Estimated by a model fitted to DFT

Calculations on Fm-3m Ir(111) on R-3m KPrTe2(0001) with ML-predicted r2SCAN+rVV10 (remark: this method failed a lab check: work of separation) yield an interface separation energy of 0.6 J/m^2.

With ML-predicted r2SCAN+rVV10, we obtain for a hexagonal ScB2 (10-11)/orthorhombic Sc2S3 (001) junction (remark: this method failed a lab check: work of separation) an interface separation energy of 1.4 J/m^2.

With ML-predicted r2SCAN+rVV10, we obtain for a monoclinic Co2Al9 (101)/cubic PtSn2 (111) junction an interface separation energy of 1.9 J/m^2.

Calculations on R-3m MoB2(10-11) on P63/mmc Mo2GaC(10-12) with ML-predicted r2SCAN+rVV10 yield an interface separation energy of 4.3 J/m^2.

Calculations on a cubic Ar (110)/hexagonal GaN (11-20) junction with ML-predicted r2SCAN+rVV10 yield an interface separation energy of 0.2 J/m^2.

Calculations on a bcc Mo (111)/orthorhombic Ag5SbS4 (010) junction with ML-predicted r2SCAN+rVV10 (remark: this method failed a lab check: work of separation) yield an interface separation energy of 3.2 J/m^2.

With ML-predicted r2SCAN+rVV10, we obtain for Pb (111) bonded to Na2O (110) (remark: this method failed a lab check: a work of adhesion's change between two substrates) a work of interfacial separation per unit area of 0.8 J/m^2.

Calculations on a tetragonal BaMoO4 (101)/ferroelectric orthorhombic HfO2 (110) junction with ML-predicted r2SCAN+rVV10 yield an interface separation energy of 1.3 J/m^2.

With ML-predicted r2SCAN+rVV10, we obtain for Pbam PbZrO3(001) on I-42d CdSnP2(100) an interface separation energy of 0.7 J/m^2.

Calculations on Fm-3m Al(111) on F-43m AlAs(100) with ML-predicted r2SCAN+rVV10 (remark: this method failed a lab check: work of separation) yield an interface separation energy of 1.2 J/m^2.

Calculations on TiAl (101) bonded to Si-terminated Mo5Si3 (110) with ML-predicted r2SCAN+rVV10 (remark: this method has passed no lab check, and failed one on pairs that react) yield a work of interfacial separation per unit area of 3.4 J/m^2.

With ML-predicted r2SCAN+rVV10, we obtain for a hexagonal BaAg5 (11-21)/cubic MgS (100) junction (remark: this method failed a lab check: work of separation) an interface separation energy of 0.6 J/m^2.

Calculations on a tetragonal SrGa4 (101)/rhombohedral Bi2Te3 (0001) junction with ML-predicted r2SCAN+rVV10 (remark: this method failed a lab check: work of separation) yield an interface separation energy of 0.8 J/m^2.

Calculations on a B2 TiRe (110)/rhombohedral Ca2Pt3O8 (0001) junction with ML-predicted r2SCAN+rVV10 (remark: this method failed a lab check: work of separation) yield an interface separation energy of 3.9 J/m^2.

Calculations on Cmcm CaSO4(100) on I-42d CuBSe2(101) with ML-predicted r2SCAN+rVV10 yield an interface separation energy of 0.4 J/m^2.

With ML-predicted r2SCAN+rVV10, we obtain for a tetragonal Ta5Si3 (211)/tetragonal NbP (103) junction an interface separation energy of 3.5 J/m^2.

Calculations on a rhombohedral Bi3Se4 (0001)/antifluorite K2S (111) junction with ML-predicted r2SCAN+rVV10 (remark: this method failed a lab check: work of separation) yield an interface separation energy of 0.2 J/m^2.

Calculations on a CaCu5-type ThIr5 (11-21)/WC-type ZrTe (10-11) junction with ML-predicted r2SCAN+rVV10 yield an interface separation energy of 3.6 J/m^2.

With ML-predicted r2SCAN+rVV10, we obtain for CuAu (101) bonded to YVO4 (110) (remark: this method failed a lab check: a work of adhesion's change between two substrates) a work of interfacial separation per unit area of 0.6 J/m^2.

With ML-predicted r2SCAN+rVV10, we obtain for Pmmn RuB2(100) on P63/mmc Ti(10-10) an interface separation energy of 6.1 J/m^2.

With ML-predicted r2SCAN+rVV10, we obtain for a rhombohedral RbHoO2 (10-14)/rhombohedral RbDyO2 (10-14) junction an interface separation energy of 1.5 J/m^2.

With ML-predicted r2SCAN+rVV10, we obtain for a rutile RuO2 (100)/bcc Mo (100) junction an interface separation energy of 4.2 J/m^2.

With ML-predicted r2SCAN+rVV10, we obtain for a CrB-type TaB (010)/orthorhombic FeB (110) junction an interface separation energy of 4.7 J/m^2.

With ML-predicted r2SCAN+rVV10, we obtain for a cubic MgAu (110)/cubic LaAlO3 (110) junction (remark: this method failed a lab check: work of separation) an interface separation energy of 1.1 J/m^2.

With ML-predicted r2SCAN+rVV10, we obtain for CoAl(110) on Sr-ended SrZrO3(010) (orthorhombic perovskite structure) (remark: this method failed a lab check: a work of adhesion's change between two substrates) a work of interfacial separation per unit area of 1 J/m^2.

With ML-predicted r2SCAN+rVV10, we obtain for a tetragonal MoSi2 (101)/stannite Cu2CdGeTe4 (110) junction (remark: this method failed a lab check: work of separation) an interface separation energy of 1.4 J/m^2.

Calculations on R-3m Cs2O(0001) on I4/mmm Sr4P2O(101) with ML-predicted r2SCAN+rVV10 yield an interface separation energy of 0.4 J/m^2.

Calculations on a WC-type MoP (10-11)/orthorhombic PtSi (011) junction with ML-predicted r2SCAN+rVV10 yield an interface separation energy of 2.7 J/m^2.

Calculations on a bcc Nb (111)/orthorhombic La3TaO7 (110) junction with ML-predicted r2SCAN+rVV10 (remark: this method failed a lab check: work of separation) yield an interface separation energy of 1.9 J/m^2.

Calculations on a hexagonal TaSi2 (0001)/cubic CaO (100) junction with ML-predicted r2SCAN+rVV10 (remark: this method failed a lab check: work of separation) yield an interface separation energy of 1.2 J/m^2.

Calculations on Na (110) bonded to MoN-terminated MoN (11−20) with ML-predicted r2SCAN+rVV10 (remark: this method has passed no lab check, and failed one on pairs that react) yield a work of interfacial separation per unit area of 1.2 J/m^2.

With ML-predicted r2SCAN+rVV10, we obtain for C2/m Nb2Se(001) on F-43m ErAuSn(110) (remark: this method failed a lab check: work of separation) an interface separation energy of 1.7 J/m^2.